## Pt2Au2Be (No. 194)
ML-r2SCAN results
B/G: 4.93

## Y3Mg3RhPd2 (P-62m)
ML-r2SCAN results
B/G: 3.25

## CuAlGe (No. 129)
ML-r2SCAN results
B/G: 2.79

## V2GaCuN (No. 123)
ML-r2SCAN results
B/G: 1.84

## Sr4Ca21Ga3Pd4 (C2)
ML-r2SCAN results
B/G: 1.93

## PbMnGe2O7 (C2)
ML-r2SCAN+U results
B/G: 2.69

## Rb(SeO3)F (No. 14)
ML-r2SCAN+rVV10 results
B/G: 2.07

## MnNi2Pt (No. 143)
ML-r2SCAN results
B/G: 2.31

## Mg2RhZn (No. 63)
ML-r2SCAN results
B/G: 2.06

## Mg4TiSiSb2 (No. 140)
ML-r2SCAN results
B/G: 1.76

## Ca5Ir4 (Cmcm)
ML-r2SCAN results
B/G: 2.49

## CuPt2F12 (No. 2)
ML-r2SCAN+rVV10 results
B/G: 1.89

## BaMgAgAu (No. 160)
ML-r2SCAN results
B/G: 2.23

## Y10Ti3Al3Bi3Sb3 (No. 1)
ML-r2SCAN results
B/G: 1.64

## Sr2CuAlO6 (I4/m)
ML-r2SCAN results
B/G: 1.83

## CaYb2O4 (No. 62)
ML-r2SCAN results
B/G: 1.92

## InAlSi2S6 (No. 146)
ML-r2SCAN results
B/G: 1.64

## MgCoB4 (No. 55)
ML-r2SCAN results
B/G: 1.238

## TaRhMn2 (No. 12)
ML-r2SCAN results
B/G: 2.07

## YMg4Ag (No. 189)
ML-r2SCAN results
B/G: 2.60

## C5H4CoNO3As (No. 14)
ML-r2SCAN+rVV10 results
B/G: 2.37

## NiPt4Ga (No. 65)
ML-r2SCAN results
B/G: 3.12

## LiRh5In6 (No. 59)
ML-r2SCAN+rVV10 results
B/G: 2.56

## CdInAsS (P1)
ML-r2SCAN+rVV10 results
B/G: 2.74

## Y2NiPtZn4 (Amm2)
ML-r2SCAN results
B/G: 3.04

## LiMn2P5O16 (No. 7)
ML-r2SCAN+U results
B/G: 1.52

## Sc4HfZn5 (P4/mmm)
ML-r2SCAN results
B/G: 1.75

## Co4RhGa5 (No. 123)
ML-r2SCAN results
B/G: 2.08

## Ba2MgSc2Co4O14 (No. 15)
ML-r2SCAN+U results
B/G: 2.06

## TaV4Mo5 (No. 123)
ML-r2SCAN results
B/G: 3.80

## Ba2Zr3Sc4In (P-3m1)
ML-r2SCAN results
B/G: 1.79

## Ca4La35Zn23Au5 (No. 99)
ML-r2SCAN results
B/G: 1.96